Neural-network predictions (not calculations):

Calculations on amorphous Ti65Si35 oxide with ML-r²SCAN (remark: a learned potential made the glass) yield a low-frequency dielectric constant of 13.7. With ML-r²SCAN, we obtain for amorphous Si24Zr7.3Ge2O66.7 (remark: a learned potential made the glass) a low-frequency dielectric constant of 5.86. With ML-r²SCAN, we obtain for amorphous P24.2Si4.4B2.8O59N9.6 (remark: a learned potential made the glass) a low-frequency dielectric constant of 4.83. With ML-r²SCAN, we obtain for amorphous Zr56Si25B19 oxide (remark: a learned potential made the glass) a low-frequency dielectric constant of 13.0. Calculations on amorphous GeTeS (atomic ratio Ge:Te:S = 19:36:45) with ML-r²SCAN (remark: a learned potential made the glass) yield a low-frequency dielectric constant of 12.7. Calculations on amorphous Zn31.5Sr18.5O50 with ML-r²SCAN (remark: a learned potential made the glass) yield a low-frequency dielectric constant of 12.8. Calculations on amorphous Nb18.7Si11.5O69.8 with ML-r²SCAN (remark: a learned potential made the glass) yield a low-frequency dielectric constant of 12.0. Calculations on amorphous BiNi (atomic ratio Bi:Ni = 62:38, ρ = 2.448 g/cm³) with ML-r²SCAN (remark: a learned potential made the glass) yield a low-frequency dielectric constant of 22.7. Calculations on amorphous Hf28.8Te9.6O30.8N30.8 with ML-r²SCAN (remark: a learned potential made the glass) yield a low-frequency dielectric constant of 24.3. With ML-r²SCAN, we obtain for amorphous Hf59Si37P4 oxide (remark: a learned potential made the glass) a low-frequency dielectric constant of 10.8. With ML-r²SCAN, we obtain for amorphous Te23Al7.8La4.6O64.6 (remark: a learned potential made the glass) a low-frequency dielectric constant of 16.5. Calculations on amorphous Si22.8B17Zr1.7O26.3N32.2 with ML-r²SCAN (remark: a learned potential made the glass) yield a low-frequency dielectric constant of 6.05. Calculations on amorphous CuSiNH (atomic ratio Cu:Si:N:H = 11:54:25:10, ρ = 2.235 g/cm³) with ML-r²SCAN (remark: a learned potential made the glass) yield a low-frequency dielectric constant of 12.2. Calculations on amorphous Y32.9Zr8.7O41.4N16.9 with ML-r²SCAN (remark: a learned potential made the glass) yield a low-frequency dielectric constant of 21.4. With ML-r²SCAN, we obtain for amorphous B18.4Mg16.3Si7.1O58.2 (remark: a learned potential made the glass) a low-frequency dielectric constant of 6.12. With ML-r²SCAN, we obtain for amorphous Zn38.7Al9.1O52.3 (remark: a learned potential made the glass) a low-frequency dielectric constant of 11.2. With ML-r²SCAN, we obtain for amorphous GeAsS (atomic ratio Ge:As:S = 14:18:68) (remark: a learned potential made the glass) a low-frequency dielectric constant of 6.67. Calculations on amorphous Si84Te16 oxide with ML-r²SCAN (remark: a learned potential made the glass) yield a low-frequency dielectric constant of 5.01. Calculations on amorphous GaGeTe (atomic ratio Ga:Ge:Te = 34:20:46) with ML-r²SCAN (remark: a learned potential made the glass) yield a low-frequency dielectric constant of 18.3. Calculations on amorphous Hf55Fe45 oxynitride with 48% N with ML-r²SCAN (remark: a learned potential made the glass) yield a low-frequency dielectric constant of 22.5. Calculations on amorphous Ge21Ga26Se53 with ML-r²SCAN (remark: a learned potential made the glass) yield a low-frequency dielectric constant of 15.1. Calculations on amorphous GeSbSe (atomic ratio Ge:Sb:Se = 15:16:69) with ML-r²SCAN (remark: a learned potential made the glass) yield a low-frequency dielectric constant of 13.1. With ML-r²SCAN, we obtain for amorphous GaSe (atomic ratio Ga:Se = 14:86) (remark: a learned potential made the glass) a low-frequency dielectric constant of 10.2. With ML-r²SCAN, we obtain for amorphous Ca56Al30Si14 oxynitride with 17% N (remark: a learned potential made the glass) a low-frequency dielectric constant of 11.6.